Note: every value here is a machine-learned estimate of the named method's result; none was calculated or measured. Some random noise has been added.

For a system consisting of Te on the Si sublattice at the interface that SiGe3(001) forms with amorphous Al0.7Ca0.3O1.35 (remark: an idealized interface; a learned potential made the glass), the ML-predicted r2SCAN segregation energy (negative when the best interface site is more stable than a site inside the semiconductor) is about -1.36 eV.
For the Sb-on-Si substitution at the Si(001) face beneath a layer of WGe2 (remark: an idealized interface), the segregation energy expected from ML-predicted r2SCAN is -1.1 eV.
Using ML-predicted r2SCAN, we find that the interface segregation energy for the N_Si substitutional defect at the Si(001) face beneath a layer of TiIr3 (remark: an idealized interface) is about -1.98 eV.
The ML-predicted r2SCAN value of the segregation energy (energy change on moving the dopant from inside the semiconductor to its most stable interface site) for Sn substituting for Si at the interface of Si(110) with an overlayer of Gd3Si5 (remark: an idealized interface) is -0.5 eV.
As for one S atom in place of a host Si atom located at the SiGe(001)/amorphous La0.6Sc0.4O1.5 boundary (remark: an idealized interface; a learned potential made the glass), the solute segregation energy (energy with the dopant at its preferred interface site less that with it in the semiconductor) with ML-predicted r2SCAN comes out at -1.4 eV.
The ML-predicted r2SCAN prediction for the segregation energy (energy change on moving the dopant from inside the semiconductor to its most stable interface site) of an interstitial C atom at the interface that Ge(001) forms with WSi2 (remark: an idealized interface) is -2.65 eV.
The ML-predicted r2SCAN interface segregation energy (referenced to the dopant inside the semiconductor, negative if the best interface site attracts it) for the S_i defect at the junction of Be5Au and Si(001) (remark: an idealized interface) is about -3.0 eV.
Applied to Be at a site normally held by Ge at the interface of Pt (fcc) on Ge(001) (remark: an idealized interface), ML-predicted r2SCAN gives the bulk-to-interface segregation energy as about -1.0 eV.
ML-predicted r2SCAN puts the best-site segregation energy (interface minus semiconductor interior) for an interstitial Ag atom at the plane of contact between TaIr3 and Si(001) (remark: an idealized interface) at -1.26 eV.
Here the interface segregation energy (referenced to the dopant inside the semiconductor, negative if the best interface site attracts it) for the In-on-Si substitution placed at the Mo3Si-on-Si(110) interface (remark: an idealized interface) is given by ML-predicted r2SCAN as about -1.25 eV.
Checked the ML-predicted r2SCAN segregation energy (negative when the best interface site is more stable than a site inside the semiconductor) for a single Co interstitial located at the Si(111)/ScSi boundary (remark: an idealized interface) and got about -2.18 eV.
As for the V3Ge (relaxed from COD 1538974)/Si(111) heterointerface hosting Te occupying one Si site (remark: an idealized interface), the interfacial dopant segregation energy with ML-predicted r2SCAN comes out at -1.4 eV.
